Estimates, from a fitted model

Columns: ML-estimated Debye temperature [kelvin]; ML-estimated mean atomic volume [Å^3]; ML-estimated bulk modulus B [GPa]
Ce$_2$Mn$_3$Ge$_5$ 313, 18.47, 89
LaMn3W4O12 388, 11.76, 168
EuNi 184, 23.3, 42.9
Hf$_9$W$_4$B 234, 19.29, 148
Sr$_5$C$_3$ 211, 28.6, 33.3
BaY$_2$CuS$_5$ 299, 22.8, 65
N$_{0.04}$Pb$_{0.96}$ 97.7, 30.0, 37.5
Nb$_{0.95}$Hf$_{0.05}$ 262, 18.27, 171
Nd$_5$Cu$_5$O$_{13}$ 394, 12.23, 126
As2Pd2Ga 255, 16.94, 108
Mn$_3$HgO (Pm$\bar{3}$m) 306, 13.93, 96
BaRu$_2$P$_2$ 322, 19.69, 86
Sr$_4$Yb$_3$Be$_2$C$_{12}$N$_{23}$ 389, 13.31, 71
Mg(TeIn)$_6$ 170, 31.4, 31.0
AlV$_3$Cr$_3$ 517, 13.20, 146
Si$_{1.93}$Ni$_{0.99}$Pt$_{0.05}$ 451, 13.23, 156
Lu$_5$Al$_3$ 236, 24.1, 68
Li$_2$Pt$_3$Si 271, 13.68, 160
CrCo3Ru4O12 492, 10.07, 222
ScZnP 446, 16.91, 90
LuNi4Sb 290, 14.17, 150
Mo$_3$Pb$_7$ 150, 23.9, 64
Li0.18S0.02CdP2 291, 22.0, 55
CeRhIn4.68Sn0.32 223, 23.2, 80
NbV2 319, 15.34, 185
V$_{0.15}$Nb$_{0.85}$ 273, 17.50, 161
La(SnRh)$_2$ (P4/nmm) 227, 21.1, 108
Mg$_3$Sc$_2$Si$_3$O$_{12}$ 735, 10.36, 151
Ba$_{0.92}$Sr$_{0.08}$Cr$_2$As$_2$ 262, 21.5, 57
VIrCoFe 408, 12.53, 231
KTmH2P2O8 393, 12.21, 48.5
BiNi$_2$ 217, 15.40, 114